Estimates for ideal, clean interfaces

I4/m Ti₅Se₄(110)/Pnma cesium sulfide (001) by ML-estimated r²SCAN+rVV10 (remark: this method failed a lab check: work of separation) → separation work 0.6 J/m2
P6/mmm YGa₂(112̄0)/P6₃/mmc indium monoselenide (0001) by ML-estimated r²SCAN+rVV10 (remark: this method failed a lab check: work of separation) → separation work 0.5 J/m2
Pnma platinum silicide (011)/I4̄2m copper cadmium germanium selenide (103) by ML-estimated r²SCAN+rVV10 (remark: this method failed a lab check: work of separation) → separation work 1.1 J/m2
P4/mmm SrNb₄O₆(001)/I4/mcm dizirconium silicide (001) by ML-estimated r²SCAN+rVV10 → separation work 2.6 J/m2
Pnma antimony selenide (100)/P4/nmm AgLaOS(102) by ML-estimated r²SCAN+rVV10 → separation work 0.6 J/m2
Fm3̄m hafnium oxide (111)/R3m indium monoselenide (0001) by ML-estimated r²SCAN+rVV10 → separation work 0.3 J/m2
Cmcm V₂B₃(010)/Fm3̄m nickel disilicide (110) by ML-estimated r²SCAN+rVV10 → separation work 3.9 J/m2
I4/mmm Gd₂BiO₂(101)/I4/m digallium pentatelluride (100) by ML-estimated r²SCAN+rVV10 (remark: this method failed a lab check: work of separation) → separation work 0.6 J/m2